Values estimated by a neural network for real and hypothetical materials (not simulated directly)

| Compound | Space group | System | Method | Remark | Result |
|---|---|---|---|---|---|
| Sc2CuTiO6 | P21/c | Cu vacancy, in the growth that favours it most | ML-r2SCAN with HSE06 band edges | further charges may be stable | ΔHf (EF = E_VBM + Eg/2) 1.11 eV |
| Pb4Sb2Te7 | P63 | Sb monovacancy (VSb), in the growth environment that most promotes this defect | ML-r2SCAN with HSE06 band edges | further charges may be stable | ΔHf (EF = E_VBM + Eg/2) 0.06 eV |
| AcCsTe2 | R-3m | Sb replacing Te (SbTe) | an ML model of the study of a defect (r2SCAN+rVV10, against HSE06's band edges) | further charges may be stable | E_form (mid-gap Fermi level, growth conditions favoring the defect) 0.94 eV |
| zinc metavanadate | C2/m | Al replacing Zn (Al_Zn), in the growth environment that most promotes this defect | ML-r2SCAN with HSE06 band edges | further charges may be stable | ΔHf (EF = E_VBM + Eg/2) -0.18 eV |
| Ga2GeO5 | Cmcm | O monovacancy (VO), in the growth environment that most promotes this defect | ML-r2SCAN with HSE06 band edges | further charges may be stable | ΔHf (EF = E_VBM + Eg/2) -0.36 eV |
| ScLa3O6 | Cmc21 | La self-interstitial (La_i), in the growth environment that most promotes this defect | ML-r2SCAN with HSE06 band edges | further charges may be stable | ΔHf (EF = E_VBM + Eg/2) -0.31 eV |
| Na3FeO3 | I-43m | N on O's site, in the growth that favours it most | ML-r2SCAN with HSE06 band edges | further charges may be stable | ΔHf (EF = E_VBM + Eg/2) 2.15 eV |
| Ca2SrSe3 | P-3m1 | Ni interstitial (Ni_i) | an ML model of the study of a defect (r2SCAN, against HSE06's band edges) | further charges may be stable | E_form (mid-gap Fermi level, growth conditions favoring the defect) 1.97 eV |
| Cs2Rb2PdTe2Cl2 | Cmcm | interstitial H | an ML model of the study of a defect (r2SCAN+rVV10, against HSE06's band edges) | further charges may be stable | E_form (mid-gap Fermi level, growth conditions favoring the defect) 1.74 eV |
| ZnIn2SSe3 | P1 | C on S's site, in the growth that favours it most | ML-r2SCAN+rVV10 with HSE06 band edges | further charges may be stable | ΔHf (EF = E_VBM + Eg/2) 4.16 eV |
| Cu2ZnGeS4 | Pmn21 | Zn vacancy, in the growth that favours it most | ML-r2SCAN with HSE06 band edges | further charges may be stable | ΔHf (EF = E_VBM + Eg/2) 0.75 eV |
| GaAl2P3 | Cc | interstitial H, in the growth that favours it most | ML-r2SCAN with HSE06 band edges | further charges may be stable | ΔHf (EF = E_VBM + Eg/2) 2.04 eV |